Properties predicted by machine learning (not simulated directly).

Formula & Method & Remark & ΔVt [V] \\
\hline
amorphous SiO$_2$/HfO$_2$ gate stack with 75% Li–25% Zr oxide dipole layer & ML-r2SCAN & a learned potential made the glass; this method failed a lab check; the HfO2 is largely crystalline & -0.739 \\
amorphous SiO2/HfO2 with an oxide layer of 50% Ce and 50% Te & ML-r2SCAN & a learned potential made the glass; this method failed a lab check; the HfO2 is largely crystalline & -0.630 \\
amorphous SiO$_2$/HfO$_2$ gate stack with 50% Li–50% Th oxide dipole layer & ML-r2SCAN & a learned potential made the glass; this method failed a lab check; the HfO2 is largely crystalline & -0.705 \\
amorphous SiO$_2$/HfO$_2$ gate stack with 50% Lu–50% Y oxide dipole layer & ML-r2SCAN & a learned potential made the glass; this method failed a lab check; the HfO2 is largely crystalline & -0.312 \\
amorphous SiO$_2$/HfO$_2$ gate stack with 50% Rb–50% Y oxide dipole layer & ML-r2SCAN & a learned potential made the glass; this method failed a lab check; the HfO2 is largely crystalline & -1.264 \\
amorphous SiO$_2$/HfO$_2$ gate stack with 50% Ca–50% Ge oxide dipole layer & ML-r2SCAN & a learned potential made the glass; this method failed a lab check; the HfO2 is largely crystalline & -0.467 \\
amorphous SiO2/HfO2 with an oxide layer of 75% Sn and 25% Pr & ML-r2SCAN & a learned potential made the glass; this method failed a lab check; the HfO2 is largely crystalline & -0.182 \\
amorphous SiO$_2$/HfO$_2$ gate stack with 50% Bi–50% Rb oxide dipole layer & ML-r2SCAN & a learned potential made the glass; this method failed a lab check; the HfO2 is largely crystalline & -1.466 \\
amorphous SiO2/HfO2 with an oxide layer of 75% Ce and 25% Ti & ML-r2SCAN & a learned potential made the glass; this method failed a lab check; the HfO2 is largely crystalline & -0.449 \\
amorphous SiO$_2$/HfO$_2$ gate stack with 75% Lu–25% Na oxide dipole layer & ML-r2SCAN & a learned potential made the glass; this method failed a lab check; the HfO2 is largely crystalline & -0.691 \\
a-SiO$_2$/a-HfO$_2$ interface with GdO_x interlayer (Gd dose 3.6×10¹⁴ cm⁻²) & ML-r2SCAN & a learned potential made the glass; this method failed a lab check; the HfO2 is largely crystalline & -0.446 \\
amorphous SiO$_2$/HfO$_2$ gate stack with 50% Ga–50% Pr oxide dipole layer & ML-r2SCAN & a learned potential made the glass; this method failed a lab check; the HfO2 is largely crystalline & -0.331 \\
amorphous SiO$_2$/HfO$_2$ gate stack with 75% Ca–25% Sc oxide dipole layer & ML-r2SCAN & a learned potential made the glass; this method failed a lab check; the HfO2 is largely crystalline & -0.694 \\
amorphous SiO2/HfO2 with an oxide layer of Ag & ML-r2SCAN & a learned potential made the glass; this method failed a lab check; the HfO2 is largely crystalline & -0.945 \\
amorphous SiO$_2$/HfO$_2$ gate stack with 75% Dy–25% W oxide dipole layer & ML-r2SCAN & a learned potential made the glass; this method failed a lab check; the HfO2 is largely crystalline & -0.265 \\
amorphous SiO2/HfO2 with an oxide layer of 75% As and 25% Po & ML-r2SCAN & a learned potential made the glass; this method failed a lab check; the HfO2 is largely crystalline & -0.837 \\
amorphous SiO$_2$/HfO$_2$ gate stack with 75% Te–25% B oxide dipole layer & ML-r2SCAN & a learned potential made the glass; this method failed a lab check; the HfO2 is largely crystalline & -0.861 \\
amorphous SiO2/HfO2 with an oxide layer of 75% Dy and 25% Lu & ML-r2SCAN & a learned potential made the glass; this method failed a lab check; the HfO2 is largely crystalline & -0.346 \\
amorphous SiO$_2$/HfO$_2$ gate stack with 75% Rb–25% W oxide dipole layer & ML-r2SCAN & a learned potential made the glass; this method failed a lab check; the HfO2 is largely crystalline & -1.630 \\
amorphous SiO$_2$/HfO$_2$ gate stack with 75% Gd–25% Ca oxide dipole layer & ML-r2SCAN & a learned potential made the glass; this method failed a lab check; the HfO2 is largely crystalline & -0.592 \\
stack with Bi oxide between amorphous SiO$_2$ and amorphous HfO$_2$ & ML-r2SCAN & a learned potential made the glass; this method failed a lab check; the HfO2 is largely crystalline & -0.719 \\
amorphous SiO$_2$/HfO$_2$ gate stack with 50% Dy–50% W oxide dipole layer & ML-r2SCAN & a learned potential made the glass; this method failed a lab check; the HfO2 is largely crystalline & -0.214 \\
amorphous SiO$_2$/HfO$_2$ gate stack with 50% Ta–50% Nb oxide dipole layer & ML-r2SCAN & a learned potential made the glass; this method failed a lab check; the HfO2 is largely crystalline & -0.222 \\
amorphous SiO2/HfO2 with an oxide layer of 75% B and 25% Al & ML-r2SCAN & a learned potential made the glass; this method failed a lab check; the HfO2 is largely crystalline & -0.107 \\
a-SiO$_2$/a-HfO$_2$ interface with TeO_x interlayer (Te dose 3.6×10¹⁴ cm⁻²) & ML-r2SCAN & a learned potential made the glass; this method failed a lab check; the HfO2 is largely crystalline & -0.913 \\
amorphous SiO$_2$/HfO$_2$ gate stack with 75% Ge–25% C oxide dipole layer & ML-r2SCAN & a learned potential made the glass; this method failed a lab check; the HfO2 is largely crystalline & -0.186 \\
amorphous SiO$_2$/HfO$_2$ gate stack with 50% Mo–50% Te oxide dipole layer & ML-r2SCAN & a learned potential made the glass; this method failed a lab check; the HfO2 is largely crystalline & -0.651 \\
amorphous SiO$_2$/HfO$_2$ stack with an oxide layer whose cations are 50% calcium and 50% indium at a combined areal density of 3.6×10¹⁴ cm⁻² & ML-r2SCAN & a learned potential made the glass; this method failed a lab check; the HfO2 is largely crystalline & -0.582 \\
amorphous SiO$_2$/HfO$_2$ gate stack with 75% Sc–25% Sr oxide dipole layer & ML-r2SCAN & a learned potential made the glass; this method failed a lab check; the HfO2 is largely crystalline & -0.453 \\
amorphous SiO$_2$/HfO$_2$ gate stack with 50% P–50% Zr oxide dipole layer & ML-r2SCAN & a learned potential made the glass; this method failed a lab check; the HfO2 is largely crystalline & -0.293 \\
amorphous SiO$_2$/HfO$_2$ gate stack with 50% Mg–50% Al oxide dipole layer & ML-r2SCAN & a learned potential made the glass; this method failed a lab check; the HfO2 is largely crystalline & -0.129 \\
amorphous SiO$_2$/HfO$_2$ gate stack with 75% Lu–25% In oxide dipole layer & ML-r2SCAN & a learned potential made the glass; this method failed a lab check; the HfO2 is largely crystalline & -0.193 \\